Approximate values: calculated results with some random noise added.

Next is a substitutional Si impurity (Al or Ga site) at the Al<sub>0.5</sub>Ga<sub>0.5</sub>As/GaAs(001) interface (at a coverage of 1.56 × 10¹⁴ atoms cm⁻²), where approximate hybrid DFT (HSE06) puts the segregation energy from bulk Al<sub>0.5</sub>Ga<sub>0.5</sub>As at -0.03 eV.
In the case of Al incorporated on Ge or Si sites at the boundary between the Si<sub>0.5</sub>Ge<sub>0.5</sub> layer and the underlying Si(001) (at a coverage of 1.69 × 10¹⁴ atoms cm⁻²) (remark: the alloy is an ordered stand-in), the segregation energy from bulk Si<sub>0.5</sub>Ge<sub>0.5</sub> from approximate hybrid DFT (HSE06) is about 0.1 eV.
Modelling substitutional Se on the As site at the Al<sub>0.5</sub>Ga<sub>0.5</sub>As/GaAs(001) interface (at a coverage of 1.56 × 10¹⁴ atoms cm⁻²) with approximate hybrid DFT (HSE06), one finds that the segregation energy from bulk GaAs is about -0.1 eV.
For O in place of As at the interface of In0.25Ga0.75As on GaAs(001) (0.78×10¹⁴ per cm²), approximate DFT (r2SCAN) gives the segregation energy from bulk GaAs as -0.4 eV.
For reference, the approximate DFT (r2SCAN) segregation energy from bulk In<sub>0.5</sub>Al<sub>0.5</sub>As for interstitial Cu at the In<sub>0.5</sub>Al<sub>0.5</sub>As/InP(001) interface (at a coverage of 1.43 × 10¹⁴ atoms cm⁻²) is -0.1 eV.
For a substitutional S impurity (As or P site) at the In<sub>0.5</sub>Ga<sub>0.5</sub>As/InP(001) interface (at a coverage of 1.43 × 10¹⁴ atoms cm⁻²), we find the approximate DFT (r2SCAN) segregation energy from bulk In<sub>0.5</sub>Ga<sub>0.5</sub>As to be about -0.07 eV.
The approximate DFT (r2SCAN) number for the segregation energy from bulk In<sub>0.5</sub>Ga<sub>0.5</sub>P of a substitutional B impurity (Ga or In site) at the In<sub>0.5</sub>Ga<sub>0.5</sub>P/GaAs(001) interface (at a coverage of 0.78 × 10¹⁴ atoms cm⁻²) is -0.01 eV.
The segregation energy from bulk GaAs obtained with approximate DFT (r2SCAN) for a substitutional Mn impurity (Al or Ga site) at the Al<sub>0.5</sub>Ga<sub>0.5</sub>As/GaAs(001) interface (at a coverage of 1.56 × 10¹⁴ atoms cm⁻²) is about 0.03 eV.
When Na as an interstitial at the interface of GaP on Si(001) (1.69×10¹⁴ per cm²) is treated with approximate DFT (r2SCAN), the impurity energy at the interface relative to the Si interior is about -0.07 eV.
Turning to a substitutional Be impurity (Al or Ga site) at the Al<sub>0.5</sub>Ga<sub>0.5</sub>As/GaAs(001) interface (at a coverage of 1.56 × 10¹⁴ atoms cm⁻²), the approximate hybrid DFT (HSE06) segregation energy from bulk GaAs amounts to about 0.07 eV.
If you need the impurity energy at the interface relative to the Ge interior for Na as an interstitial at the interface of Si0.5Ge0.5 on Ge(001) (1.55×10¹⁴ per cm²) (remark: the alloy is an ordered stand-in), approximate DFT (r2SCAN) gives 0.0 eV.
Our approximate hybrid DFT (HSE06) estimate of the segregation energy from bulk GaP for Br in an interfacial interstitial site of the GaP/Si(001) heterostructure (at a coverage of 1.69 × 10¹⁴ atoms cm⁻²) is about -0.5 eV.
Method: approximate hybrid DFT (HSE06); property: segregation energy from bulk GaN; structure: substitutional S on the N site at the Al<sub>0.25</sub>Ga<sub>0.75</sub>N/GaN(0001) interface (at a coverage of 2.85 × 10¹⁴ atoms cm⁻²); value: about 0.05 eV.
Entry for interstitial H at the In<sub>0.25</sub>Ga<sub>0.75</sub>N/GaN(0001) interface (at a coverage of 2.85 × 10¹⁴ atoms cm⁻²): approximate hybrid DFT (HSE06) segregation energy from bulk In<sub>0.25</sub>Ga<sub>0.75</sub>N = -0.10 eV.
When Se in place of N at the interface of AlN on GaN(0001) (2.85×10¹⁴ per cm²) is treated with approximate DFT (r2SCAN), the segregation energy from bulk AlN is about -0.9 eV.
Evaluating the segregation energy from bulk Al<sub>0.25</sub>Ga<sub>0.75</sub>N for substitutional P on the N site at the Al<sub>0.25</sub>Ga<sub>0.75</sub>N/GaN(0001) interface (at a coverage of 2.85 × 10¹⁴ atoms cm⁻²) with approximate hybrid DFT (HSE06) gives about -0.28 eV.
For the segregation energy from bulk In<sub>0.5</sub>Ga<sub>0.5</sub>As of H as an interstitial at the interface of In0.5Al0.5As on In0.5Ga0.5As(001) (1.44×10¹⁴ per cm²), approximate hybrid DFT (HSE06) yields -0.02 eV.
The segregation energy from bulk In<sub>0.5</sub>Ga<sub>0.5</sub>As obtained with approximate hybrid DFT (HSE06) for interstitial H at the In<sub>0.5</sub>Ga<sub>0.5</sub>As/InP(001) interface (at a coverage of 1.43 × 10¹⁴ atoms cm⁻²) is about 0.10 eV.
